Task: estimate the ML-r²SCAN result for La2Ni2PdP (P-6m2).
Answer: modulus of elasticity in shear 29 GPa

Task: estimate the ML-r2SCAN+rVV10 result for the BaS (100)/triclinic HfZrO4 (001) [baddeleyite (001)] interface (remark: this method failed a lab check).
Answer: ideal work of separation (W_sep) 0.9 J/m2

Q: What does ML-HSE give for rhombohedral Cr3F12LiRb2 (R-3m)?
A: The predicted band gap is 4.8 eV.

Q: What does ML-HSEsol give for tetragonal AlBe15Ga8Ni8Te32 (P-4)?
A: The predicted band gap is 0.8 eV.

Task: estimate the ML-r²SCAN result for tetragonal AlCuO2 (I-4m2).
Answer: directionally averaged lattice thermal conductivity κl at room temperature for a monoisotopic composition (Peierls–Boltzmann equation, r2SCAN) 35 W/(m K)

Q: What does ML-r2SCAN+rVV10 give for monoclinic Cl3CsNaRb (P2/m)?
A: The predicted band gap is 5.3 eV.

Task: estimate the ML-r²SCAN result for amorphous Si56Cu44 oxide (remark: a learned potential made the glass).
Answer: formation energy per atom -2.5 eV per atom

Task: estimate the ML-r²SCAN result for a monoclinic O7Ti2Tm2(10-1) slab (C2/m) (from the bulk band edges) (remark: 4f levels left out).
Answer: E_vac − E_VBM 7.4 eV

Q: What does ML-RPBE give for a monoclinic Pt4Y3Zn2(20-1) slab (C2/m)?
A: The H adsorption energy (RPBE) is -0.3 eV.

Task: estimate the ML-r2SCAN+U result for monoclinic Fe4GdO12Y3 (Pm).
Answer: heat of formation -2.9 eV per atom

Q: What does ML-r²SCAN give for Mn-doped Au at 450 K?
A: The ΔG_seg (bulk → GB) is 0.0 eV.

Q: What does ML-r2SCAN with HSE06 band edges give for a Zn vacancy in trigonal As2MgZn2 (P-3m1) (Δμ at the growth limit of lowest defect ΔHf) (remark: further charges may be stable)?
A: The formation energy ΔEf with the Fermi level at the center of the bandgap is 0.0 eV.

Q: What does ML-HSE give for monoclinic ordered Mg0.75Zn0.25CaV4O12 (C2)?
A: The predicted band gap is 4.2 eV.

Task: estimate the ML-HSE06 + spin-orbit coupling result for the AlP–GaP0.75As0.25 heterointerface grown on ZnSe0.9375Te0.0625(110) (remark: this method failed a lab check).
Answer: ΔEc (second layer relative to the first layer) 0.3 eV

Q: What does ML-HSE give for a monoclinic C6H12N2O6P2Zn2(100) slab (P2_1/c) (from the bulk band edges)?
A: The E_vac − E_VBM is 7.0 eV.

Q: What does ML-HSE give for orthorhombic Ga3LiO5 (Pna2_1)?
A: The high-frequency relative permittivity is 3.3.